Q: What does ML-r²SCAN on a learned potential's paths give for Be vacancy diffusion in BeP<sub>2</sub> (beryllium phosphide) (C222<sub>1</sub>, no. 20) (path: the easiest)?
A: The migration barrier E<sub>m</sub> is 2.36 eV.

Task: estimate the ML model of a dielectric-dependent hybrid with spin–orbit coupling result for the Ba<sub>x</sub>Pb<sub>1−x</sub>HfO<sub>3</sub> (x = 0.5)–Y<sub>0.5</sub>Bi<sub>0.5</sub>Al<sub>0.25</sub>Sc<sub>0.75</sub>O<sub>3</sub> heterointerface, (001) orientation, at the in-plane lattice constant of PbSnO<sub>3</sub> (remark: this method failed a lab check).
Answer: band offset CBM(Y<sub>0.5</sub>Bi<sub>0.5</sub>Al<sub>0.25</sub>Sc<sub>0.75</sub>O<sub>3</sub>) − CBM(Ba<sub>0.5</sub>Pb<sub>0.5</sub>HfO<sub>3</sub>) 0.17 eV

Task: estimate the ML-r²SCAN with HSE06 band edges result for the Mg<sub>Na</sub> defect in NaPO<sub>3</sub> (P-1, no. 2) (at the defect's most favorable μ limit) (remark: further charges may be stable).
Answer: formation energy for E<sub>F</sub> in the middle of the band gap 0.52 eV

Q: What does an ML model of a learned potential give for melt-quenched amorphous germanium-tellurium-selenium (9 at.% Ge, 48 at.% Te and 43 at.% Se)?
A: The density (d) is 4.95 g/cm3.

Q: What does ML-r²SCAN give for the (0001) surface of NTa9Ge2 (P-3m1)?
A: The surface energy γ is 2.31 J/m^2.

Task: estimate the ML-HSE06 result for Sr2La4HfTiN8 (P-1).
Answer: estimated energy gap 1.60 eV

Q: What does ML-r²SCAN+rVV10 give for the BaY(BO<sub>3</sub>)<sub>2</sub> (0001) surface (R-3, no. 148)?
A: The surface energy γ is 0.73 J/m^2.

Q: What does ML-r²SCAN give for Bi<sub>2</sub>Ir<sub>3</sub>PtGe<sub>4</sub> (bismuth iridium platinum germanide) (P6<sub>3</sub>mc, no. 186)?
A: The G is 44.8 GPa.

Q: What does ML-r²SCAN+rVV10 with HSE06 band edges give for monolayer BiOI on HfTe2 (remark: this method failed a lab check)?
A: The φ<sub>Bn</sub> is 0.05 eV.

Task: estimate the ML model of a dielectric-dependent hybrid with spin–orbit coupling result for the Ba<sub>0.5</sub>Sr<sub>0.5</sub>Hf<sub>0.25</sub>Ti<sub>0.75</sub>O<sub>3</sub>–Sr<sub>0.5</sub>Pb<sub>0.5</sub>Hf<sub>0.75</sub>Ti<sub>0.25</sub>O<sub>3</sub> heterointerface, (001) orientation, at the in-plane lattice constant of SrTiO<sub>3</sub> (remark: this method failed a lab check).
Answer: band offset CBM(Sr<sub>0.5</sub>Pb<sub>0.5</sub>Hf<sub>0.75</sub>Ti<sub>0.25</sub>O<sub>3</sub>) − CBM(Ba<sub>0.5</sub>Sr<sub>0.5</sub>Hf<sub>0.25</sub>Ti<sub>0.75</sub>O<sub>3</sub>) 0.77 eV

Task: estimate the ML-r²SCAN result for melt-quenched amorphous B-Ti-W-O (cation ratio B:Ti:W = 72:18:10) (remark: a learned potential made the glass).
Answer: zero-frequency dielectric constant 6.31

Q: What does ML-r²SCAN+D3 give for melt-quenched amorphous germanium-silicon-selenium (37 at.% Ge, 14 at.% Si and 49 at.% Se) (remark: a learned potential made the glass)?
A: The formation energy E<sub>f</sub> is -0.15 eV atom⁻¹.

Q: What does ML-r²SCAN+rVV10 give for ZnMnIn<sub>4</sub>S<sub>8</sub> (zinc manganese indium sulfide) (Cm, no. 8)?
A: The estimated energy gap is 0.81 eV.

Q: What does ML-HSE06 give for La<sub>2</sub>ScTlBi<sub>2</sub>N<sub>6</sub> (Cm, no. 8)?
A: The formation energy per atom is -0.50 eV atom⁻¹.

Task: estimate the ML-r²SCAN+U result for Tl<sub>2</sub>MnF<sub>6</sub> (thallium manganese fluoride) (Fm-3m, no. 225).
Answer: estimated energy gap 2.82 eV

Q: What does ML-r²SCAN with HSE06 band edges give for the Bi<sub>Pb</sub> defect in Pb<sub>2</sub>ZnSeS<sub>2</sub> (Cmc2<sub>1</sub>, no. 36) (at the defect's most favorable μ limit) (remark: further charges may be stable)?
A: The formation energy for E<sub>F</sub> in the middle of the band gap is 0.20 eV.

Q: What does ML-HSE06 with spin–orbit coupling give for the In<sub>0.25</sub>Al<sub>0.625</sub>Ga<sub>0.125</sub>Sb–Al<sub>x</sub>Ga<sub>1−x</sub>Sb (x = 0.0625) heterointerface, (001) orientation, at the in-plane lattice constant of In<sub>0.6875</sub>Ga<sub>0.3125</sub>As (remark: this method failed a lab check)?
A: The band offset VBM(In<sub>0.25</sub>Al<sub>0.625</sub>Ga<sub>0.125</sub>Sb) − VBM(Al<sub>0.0625</sub>Ga<sub>0.9375</sub>Sb) is -0.16 eV.

Q: What does ML-r²SCAN give for amorphous cobalt-zirconium-boron (42 at.% Co, 27 at.% Zr and 31 at.% B) (remark: a learned potential made the glass)?
A: The ΔE<sub>f</sub> is -0.26 eV atom⁻¹.

Task: estimate the ML-r²SCAN result for La3LuPbO8 (C2).
Answer: hole mass 4.1 m₀

Task: estimate the ML-HSE06 result for the Ca<sub>2</sub>La<sub>3</sub>Sb<sub>5</sub>O<sub>19</sub> (010) surface (Cc, no. 9) (from the bulk band edges).
Answer: ionization potential 7.64 eV

Task: estimate the ML model of the study of a defect (r²SCAN+rVV10, against HSE06's band edges) result for the Ge<sub>i</sub> defect in CdGeTe<sub>2</sub> (Pm, no. 6) (remark: further charges may be stable).
Answer: E<sub>form</sub> (mid-gap Fermi level, growth conditions favoring the defect) 1.40 eV

Q: What does ML-r²SCAN+rVV10 with HSE06 band edges give for an YSi(111) (Cmcm)/Bi<sub>2</sub>Te<sub>2</sub>Se(0001) (R-3m) Schottky contact (remark: this method failed a lab check)?
A: The φ<sub>Bn</sub> is -0.83 eV.

Q: What does ML-r²SCAN+rVV10 with HSE06 band edges give for a TiSi<sub>2</sub>(010) (Cmcm)/ZnAs(100) (Pbca) Schottky contact (remark: this method failed a lab check)?
A: The φ<sub>Bn</sub> is 0.79 eV.

Q: What does ML-r²SCAN+rVV10 with HSE06 band edges give for the Cl<sub>S</sub> defect in Pb<sub>4</sub>OS<sub>3</sub> (R3m, no. 160) (at the defect's most favorable μ limit) (remark: further charges may be stable)?
A: The formation energy for E<sub>F</sub> in the middle of the band gap is -0.04 eV.

Q: What does ML-r²SCAN+rVV10 give for BL LiC<sub>2</sub>H<sub>3</sub>O<sub>3</sub> (remark: this method failed a lab check)?
A: The work of separation is 0.360 J/m^2.

Q: What does ML-r²SCAN give for LaInTeO<sub>6</sub> (P6<sub>3</sub>22, no. 182) (temperature: 300)?
A: The directionally averaged lattice thermal conductivity κ<sub>l</sub> at 300 K for a monoisotopic composition (Peierls–Boltzmann equation, r2SCAN) is 7.5 W/m-K.

Q: What does ML-r²SCAN+rVV10 give for the RuB<sub>2</sub>(110) (ruthenium diboride structure)–V(110) interface (remark: this method failed a lab check)?
A: The work of separation is 5.42 J/m^2.

Q: What does ML-r²SCAN+rVV10 with HSE06 band edges give for the TiO<sub>2</sub>(101) (rutile structure)–NiAl(110) interface?
A: The φ<sub>Bn</sub> is 0.39 eV.

Q: What does ML-HSE06 give for melt-quenched amorphous Si-Al-Y-O (cation ratio Si:Al:Y = 49:35:16) (remark: a learned potential made the glass)?
A: The estimated band gap including tail states is 5.73 eV.

Task: estimate the ML-DD-RSH-CAM result for the W<sub>Ta</sub> defect in Bi<sub>4</sub>Ta<sub>2</sub>O<sub>11</sub> (bismuth tantalum oxide) (P-1, no. 2) (remark: further charges may be stable).
Answer: (0/-) CTL above the VBM 3.68 eV

Q: What does ML-HSE06 give for NiSnVF<sub>6</sub> (nickel tin vanadium fluoride) (P-31c, no. 163)?
A: The estimated energy gap is 3.02 eV.

Task: estimate the ML-r²SCAN+rVV10 result for the (010) surface of LiSm2YTe5 (P2/c).
Answer: surface energy γ 0.56 J/m^2